These calculated values have been blurred a little, so none is exact

alpha-Al2O3 in R-3c, missing oxygen atom; approximate HSE06; +1/0 thermodynamic level (from VBM): 4.03 eV
baddeleyite-type HfO2, Ca on Hf's site next to W on Hf's site; approximate HSE06; energy released by the reaction Ca_Hf(-2) + W_Hf(+2) → Ca_Hf–W_Hf(0): 1.19 eV
Hf0.5Zr0.5O2 in hafnia's polar orthorhombic form, with Hf and Zr in alternate (001) planes, Al on the Zr site next to a N_O substitution; approximate HSE06; binding energy of the +3 complex: 2.82 eV
4H-SiC in P63mc, interstitial H next to interstitial O; approximate HSE06 (remark: at or just beyond a band edge in HSE06); -1/-3 level relative to the VBM: 2.96 eV
wurtzite GaN, substitutional Cd on the Ga site adjacent to a vacancy left by a missing Ga atom; approximate HSE06 (remark: Cd_Ga–v_Ga(-4) may not be converged; Cd_Ga–v_Ga can rearrange into a lower defect); binding energy of the pair in charge state -4: -1.57 eV
monoclinic ZrO2 in P21/c, hydrogen atom at an interstitial site beside a missing zirconium atom; approximate HSE06 (remark: the host may rearrange around v_Zr–H_i(+1); the host may rearrange around v_Zr–H_i(0)); transition level above valence band (+1/0): 1.66 eV
diamond cubic Si in Fd-3m, C at a site normally held by Si and Li at an interstitial site side by side; approximate HSE06; complex binding energy for total charge +1: -0.01 eV
α-quartz SiO2, Ge on Si's site next to S on O's site; approximate HSE06; energy gain upon Ge_Si(0) + S_O(0) → Ge_Si–S_O(0): 0.8 eV